# Estimates from a network trained on simulations

We ran ML-r2SCAN with spin–orbit coupling on diarsenic pentoxide (space group C2/m) and found that its band gap Eg including spin-orbit coupling (r2SCAN) is 2.60 eV.